Calculated results with some random noise added

The -1 state of H(i) in HfO2 (polar orthorhombic) was studied in approximate r2SCAN, where its long-range migration barrier (along [1 0 0]) equals 1.14 eV. Within approximate r2SCAN, the +1 state of interstitially diffusing Na in GeO2 (α-quartz) (remark: 1 of the search's elastic bands or relaxations gave no result, which could hide a lower path) is found to have an activation energy for migration (along [0 0 1]) of 0.16 eV. The Ru_Nb–V_Nb complex in Nb (bcc) was studied in approximate r2SCAN, where its migration barrier (in all three dimensions) equals 2.09 eV. Interstitial Ar atoms carrying total charge 0 in SiGe, ordered as zinc blende (the real alloy is random) was studied in approximate r2SCAN, where its migration energy (in all three dimensions) equals 1.2 eV. Arsenic migration by the interstitial mechanism in SiC (space group F-43m) (3C, charge +1, unpaired electrons: 2) was studied in approximate HSE06 (remark: If the spin changes on the way, to 0 unpaired electrons, the barrier in r2SCAN could be as low as 3.18 eV; If the spin changes on the way, to 0 unpaired electrons, the barrier in HSE06 could be as low as 3.10 eV), where its migration barrier (in all three dimensions) equals 3.51 eV. Diffusing Ni interstitials in the +1 charge state in zinc-blende ZnSe (unpaired electrons: 1) was studied in approximate r2SCAN (remark: The search reached its limit of time before it had tried every likely hop, so a lower path is likelier than usual), where its migration energy (in all three dimensions) equals 0.13 eV. Within approximate HSE06, C_O + V_O complex carrying total charge 0 in In2O3 (space group Ia-3) (bixbyite) (remark: r2SCAN's barrier changed by -0.36 eV from the smaller supercell to the larger, so it may not be converged in the cell's size) is found to have a migration barrier (at least along [1 1 1]) of 1.88 eV. Co on interstitial sites in the +1 charge state in InP (zinc-blende, unpaired electrons: 2) was studied in approximate r2SCAN (remark: The search reached its limit of time before it had tried every likely hop, so a lower path is likelier than usual), where its diffusion barrier (in all three dimensions) equals 0.7 eV. Si interstitial in charge state +4 in BeO (wurtzite) was studied in approximate HSE06 (remark: In r2SCAN another form that isn't compact lies up to 0.5 eV below the one that the barrier counts from), where its hopping barrier for long-range diffusion (within the (0 0 1) plane) equals 2.59 eV. Within approximate HSE06, vacancy-mediated Si diffusion in Al2O3 (space group C2/m) (θ-phase, on Al's site, paired with a vacancy of Al, charge -2) is found to have a migration barrier (along [0 1 0]) of 3.12 eV. Ca_Zn with a neighbouring V_Zn, q = -2 in ZnO (space group P63mc) (wurtzite) was studied in approximate r2SCAN, where its kinetic barrier to long-range diffusion (within the (0 0 1) plane) equals 1.44 eV. Hf_i(0) in Si (space group Fd-3m) (diamond-cubic, unpaired electrons: 2) was studied in approximate r2SCAN (remark: If the spin changes on the way, to 0 unpaired electrons, the barrier in HSE06 could be as low as 2.17 eV), where its migration barrier (in all three dimensions) equals 1.82 eV. Al migration by the interstitial mechanism in MgO (space group Fm-3m) (rock-salt, charge +3) was studied in approximate r2SCAN, where its activation energy for migration (in all three dimensions) equals 0.88 eV. The Ga interstitial in charge state +3 in LaAlO3 (space group R-3c) (rhombohedral) was studied in approximate HSE06, where its migration barrier (along [1 2 -1]) equals 0.54 eV. Within approximate r2SCAN, Si_int with charge +4 in rhombohedral YOF (remark: In r2SCAN a form with the displaced host atom further from the guest, or the host further rearranged, lies up to 0.3 eV below the lowest compact form; In r2SCAN the search met a form with two or more host atoms on other elements' sites, 2.6 eV under the path's top; The r2SCAN search in 96 sites also met a path whose top is at only about 1.6 eV; The lowest form's or the saddle's largest moves, in the smaller cell and then in HSE06, add up to over 0.8 Å, so HSE06's value is less sure) is found to have a migration barrier (within the (0 0 1) plane) of 2.39 eV.